ML estimates for materials that may not exist.

RbNaCd4Se4Br2 in P6222 by ML-HSE06 -> clamped-ion dielectric permittivity ε(∞) 4.58
ZrNb2Te3WO19 in P2/c by ML-HSE06 -> clamped-ion dielectric permittivity ε(∞) 4.41
LiCSO3F3 in R-3 by ML-HSE06 -> clamped-ion dielectric permittivity ε(∞) 2.00
Cu3YSe3 in R-3 by ML-r²SCAN -> clamped-ion dielectric permittivity ε(∞) 9.9
Ga4Ti3O12 in Aea2 by ML-HSE06, on the structure from r2SCAN+rVV10 -> high-frequency dielectric constant (HSE06) 4.47
Ag16InAl15Se8S24 in P1 by ML-r2SCANh -> clamped-ion dielectric permittivity ε(∞) 5.26
BaB6O10 in P2_1/c by ML-r²SCAN -> clamped-ion dielectric permittivity ε(∞) 2.64
Ga6Cd5V4O24 in P2_1/c by ML-HSE06 -> clamped-ion dielectric permittivity ε(∞) 3.59
Al2SrO4 in Pnma by ML-HSE06 -> clamped-ion dielectric permittivity ε(∞) 3.28
Sc2Sr3TeO9 in P6_3mc by ML-HSE06 -> clamped-ion dielectric permittivity ε(∞) 3.56
InSi2AsSe6 in P-31c by ML-HSE06 -> clamped-ion dielectric permittivity ε(∞) 8.8
Be5SeO5 in C2 by ML-r²SCAN -> ε_elec from r2SCAN 3.78
CrIn3F6 in R-3 by ML-HSE06 -> clamped-ion dielectric permittivity ε(∞) 4.95
Gd10C4Cl17 in P-1 by ML-r2SCAN and r2SCAN+rVV10 -> clamped-ion dielectric permittivity ε(∞) 5.00
HfLi2Se3 in P2_1 by ML-r2SCAN and r2SCAN+rVV10 -> clamped-ion dielectric permittivity ε(∞) 7.31
Sr3Sn2MoO10 in C2/c by ML-r²SCAN -> clamped-ion dielectric permittivity ε(∞) 4.44
CuSrGe2O6 in P2_1/c by ML-HSE06 -> clamped-ion dielectric permittivity ε(∞) 3.28
Y3LiGeS7 in P6_3 by ML-r²SCAN -> ε_elec from r2SCAN 6.48
MoNi3O6 in P-3m1 by ML-r2SCAN+U and HSE06 -> clamped-ion dielectric permittivity ε(∞) 5.05
In2La3CsSe6 in C2/m by ML-r²SCAN -> ε_elec from r2SCAN 6.81
AlZnNaF6 in P-31c by ML-r²SCAN -> ε_elec from r2SCAN 1.95
TiCu4S4 in P-43m by ML-r²SCAN -> ε_elec from r2SCAN 8.1
P4As5 in Pna2_1 by ML-r²SCAN -> ε_elec from r2SCAN 9.7
CuTi2Mg6PSe12 in P-4m2 by ML-r2SCAN and r2SCAN+rVV10 -> clamped-ion dielectric permittivity ε(∞) 6.74
ZnBr2 in Im-3 by ML-r²SCAN -> ε_elec from r2SCAN 3.40
CsGaBr3Cl in Pnma by ML-HSE06 -> clamped-ion dielectric permittivity ε(∞) 2.77
Ga2Be3CdHg2Cu2Te10 in C2 by ML-r²SCAN -> ε_elec from r2SCAN 9.8
Al3Ti4Lu3Ca2O19 in R-3c by ML-r²SCAN -> clamped-ion dielectric permittivity ε(∞) 4.66
Ce3N4 in R-3m by ML-HSE06 -> clamped-ion dielectric permittivity ε(∞) 10.0
Hf6Ba2K3Cs9SeO23 in P2_1 by ML-r²SCAN -> clamped-ion dielectric permittivity ε(∞) 3.04
Cd3Rb2O4 in Cm by ML-HSE06 -> clamped-ion dielectric permittivity ε(∞) 3.77
BaZn4S5 in P213 by ML-r2SCAN and r2SCAN+rVV10 -> clamped-ion dielectric permittivity ε(∞) 5.42